According to ML-r2SCAN, the Sn-In-Ga compound Sn3In2Ga (space group Cmcm, orthorhombic) has a K_0 of 46.2 GPa. At the ML-r2SCAN level, the interface between Pb3Ta and hafnium oxide (remark: a learned potential made the glass) shows a work per unit area to separate the interface without relaxation of 0.33 J m-2. At the ML-r²SCAN+rVV10 with HSE06 band edges level, tetragonal zirconium monosulfide (001) on an orthorhombic scandium aluminate (100) substrate, coincidence cell 3 (remark: this method failed a lab check) shows a Φ_Bn of 1.94 eV. According to ML-r²SCAN with HSE06 band edges, Co on In's site in Bi3InO6 (space group R-3) (in the growth that favours it most) (remark: further charges may be stable) has a defect formation energy with E_F halfway between the VBM and CBM of 0.16 eV. At the ML-HSE06 level, Ca9Mg6Ga5P15 (calcium magnesium gallium phosphide) (space group P213, cubic) shows a clamped-ion dielectric permittivity ε(∞) of 7.99. According to ML-r2SCAN, the (21-30) Cs3SbF8 surface (space group P63mc, hexagonal) has an IP of 6.47 eV. At the ML-r2SCAN level, the Sc-Ag-Zn compound ScAgZn3 (space group Cmcm, orthorhombic) shows a ħω_p of 4.75 eV. According to ML-r²SCAN+U, the Ti–La antisite pair in lanthanum titanium trioxide (space group Pnma, orthorhombic) (charge: 0) has a defect formation energy E_form of a closely spaced antisite pair of 3.53 eV. At the ML-r2SCAN level, the (010) surface of Ru2Ga3Ge (space group P2/m) shows a vacuum work function of 4.63 eV. According to ML-r2SCAN, the (100) surface of LiNpCr2Ge2C9 (space group I-4m2) has a surface energy of 1.06 J m-2. According to ML-HSE06 + spin-orbit coupling, the interface of In0.3125Ga0.6875As0.375Sb0.625 with Al0.75Ga0.25As0.5Sb0.5, (001) orientation, at the in-plane lattice constant of InAs0.75Sb0.25 (remark: this method failed a lab check) has a valence band offset (In0.3125Ga0.6875As0.375Sb0.625 relative to Al0.75Ga0.25As0.5Sb0.5) of 0.31 eV. According to ML-r²SCAN+rVV10, PbSr2Se2S (space group Cmcm, orthorhombic) (at 300 K) has a lattice thermal conductivity κ_pure of isotopically pure material of 2.14 W/(m·K). At the ML-r²SCAN with HSE06 band edges level, AlGaN2(0001) covered by lanthanum monosilicide (remark: this method failed a lab check) shows a Φ_Bn of 0.63 eV. At the ML-r2SCAN level, the V-Rh-Ga compound VRh4Ga3 (space group P4/mmm, tetragonal) shows a ħω_p of 3.04 eV. According to ML-r²SCAN+rVV10, Sr11GaSb9 (strontium gallium antimonide) (space group P213, cubic) has a K_0 of 35.9 GPa. According to ML-r2SCAN, the neutral platinum vacancy in Fe-Pt compound FePt3 (space group C2/m, monoclinic) (Pt-rich) has a defect formation enthalpy ΔH_f of 1.25 eV. According to ML-r²SCAN+rVV10, a neutral Zn vacancy in La8ZnCdBi6As (space group P3) (Zn-rich) has a defect formation enthalpy ΔH_f of 0.42 eV. According to ML-r²SCAN+rVV10, ThRbTe2Br (space group P21/m, monoclinic) has an estimated bandgap energy of 2.11 eV. According to ML-r2SCAN, NiSi on ZnSe(110) has an energy per unit interface area of 1.57 J m-2. According to ML-r²SCAN with HSE06 band edges, Si on Mg's site in Hg4MgSi2N6 (space group Fddd) (in the growth that favours it most) (remark: further charges may be stable) has a defect formation energy with E_F halfway between the VBM and CBM of 1.97 eV. According to ML-r²SCAN+rVV10, orthorhombic yttrium fluoride (010) with a monoclinic alumina(100) overlayer (remark: this method failed a lab check) has an interfacial work of separation of 0.71 J m-2. At the ML-r²SCAN and HSE06 level, PbBe4HfO7 (space group F-43m) shows a clamped-ion dielectric permittivity ε(∞) of 4.10. According to ML-r²SCAN+rVV10, a (0001)-oriented surface of CsBiMnCl6 (cesium bismuth manganese chloride) (space group P312, trigonal) has a surface energy of 0.17 J m-2. At the ML-r²SCAN+rVV10 level, ordered SrSe0.75S0.25 (space group P2/c, monoclinic) (remark: without LO-TO splitting) shows a highest optical phonon frequency at Γ of 211 cm⁻¹. According to ML-r2SCAN, ZnIn2SiAs4 (space group I-4) has a K_0 of 66 GPa. According to ML-r²SCAN+rVV10 with HSE06 band edges, bismuth(0001) on top of barium oxide (001) (rock salt type) has a Φ_Bn of 1.91 eV. At the ML-r²SCAN+rVV10 level, cubic lithium antimonide (110) with an orthorhombic Y3Ge4(001) overlayer (remark: this method failed a lab check) shows an interfacial work of separation of 1.10 J m-2. According to ML-r2SCAN, a (110)-oriented surface of CuGe3 (copper germanide) (space group Pm-3m, cubic) has a surface energy of 0.47 J m-2. At the ML-r²SCAN+U and HSE06 level, Cu23MnO24 (copper manganese oxide) (space group P-1, triclinic) shows an ε_s of 10.0. According to ML-r²SCAN, quasi-harmonic to first order, Cr3Co2CuF5 (chromium cobalt copper fluoride) (space group Ama2, orthorhombic) has a mean linear thermal expansion coefficient at 300 K from r2SCAN of 16.1 ppm/°C. According to ML-r²SCAN+rVV10, C28H22Cl4N2Pt (space group C2/c) has a m_e* of 6.0 m0. At the ML-r²SCAN with HSE06 band edges level, silicon(001) covered by YIr, with segregated Al (remark: this method failed a lab check) shows a Φ_Bn of 0.31 eV.